Estimates, from a fitted model

Columns: ML-estimated bandgap [electronvolts]; ML-estimated Debye temperature Θ_D [kelvins]; ML-estimated bulk modulus [GPa]
AlAg(WO4)2 (No. 13): 3.15 361 130
In1.7Cu0.41Se2.59: 1.08 199 38
Zn0.22Mg0.78Ga2O4: 5.15 594 190
Ba2NdSmTe5: 1.25 175 36
Zn0.8Cd0.2Cu2SnS4: 1.47 299 70
Ag0.2Cs0.8AsSe2: 1.64 140 16
Eu0.05Sr0.95S2: 2.11 282 51
CsLaSe2: 3.20 188 34
SrY2Se4: 2.38 245 57
Zn(ClO4)2: 7.46 319 29
Ho2Si0.05CuGe3.95O12: 3.54 399 100
RbBaN0.1B4.9O9: 4.26 345 37
Sn0.98Zr0.02Se: 0.87 192 33
CsTeI3: 1.40 105 11
CsH3(SeS3)2: 2.58 160 11
RbErZnSe3: 2.54 191 30